Machine-learning estimates for materials that may not exist:

crystal; space group; system; theory; remark; result
ordered Mg0.25Hg0.75Se; P-43m, No. 215; -; ML-r2SCAN+rVV10; -; average electron effective mass 0.057 m_0
a-PrNbO4 on top of GaN; -; -; ML-r2SCAN with hybrid band edges; "a learned potential made the glass; this method failed a lab check; 4f levels left out"; conduction-band offset (PrNbO4 minus GaN) 1.31 eV
silicon tellurium oxynitride glass (Si0.64Te0.36O0.8N0.8); -; -; ML-r2SCAN with HSE06's shift; "a learned potential made the glass; this method failed a lab check"; predicted band gap energy by the Tauc method 3.03 eV
Sr2CoSeO6; P2_1/c, No. 14; -; ML-r2SCAN+U; -; predicted E_g 2.00 eV
CuInO(AsO4); Pnma, No. 62; -; ML-r2SCAN; -; shear modulus 44.3 GPa
Ti8Ga2O3N3; Fm-3m, No. 225; -; ML-r2SCAN; -; shear modulus 123 GPa
Y0.79Si0.21Ox glass; -; -; ML-r2SCAN with HSE06's shift; "a learned potential made the glass; this method failed a lab check"; predicted band gap energy by the Tauc method 5.62 eV
Cu3ScS3; R-3, No. 148; -; ML-r2SCAN+rVV10; -; predicted E_g 1.15 eV
indium monophosphide (InP); P6_3mc, No. 186; Cr_In defect; ML-r2SCAN with HSE06 band edges; further charges may be stable; (0/-1) acceptor level above the valence band 1.01 eV
Y2Tc3Ga; P63/mmc; -; ML-r2SCAN, quasi-harmonic to first order; -; direction-averaged linear expansion coefficient α_L(300 K) computed with the r2SCAN functional 8.5 ppm/K
Ir2Ba; P-3m1, No. 164; -; ML-optB86b-vdW; -; formation energy per atom -0.11 eV atom⁻¹
Pm-3m SrTiO3(110)/Pm-3m BaSnO3(110) heterojunction, fit 2; -; -; ML-r2SCAN+rVV10 with HSE06 band edges; -; valence-band offset (SrTiO3 minus BaSnO3) 0.43 eV
monolayer HfSe2 on TaS2; -; -; ML-r2SCAN+rVV10; -; ideal work of separation (unrelaxed) 0.26 J m-2
film of ErH2 on Ge(111); -; -; ML-r2SCAN with HSE06 band edges; "this method failed a lab check; 4f levels left out"; Φ_Bn 0.39 eV
As0.69Te0.31 glass; -; -; ML-r2SCAN+rVV10; a learned potential made the glass; formation energy 0.14 eV atom⁻¹
NaInP2O7; Pc; -; ML-r2SCAN; without LO-TO splitting; highest phonon wavenumber at q = 0 (without LO–TO splitting) 1226 cm^-1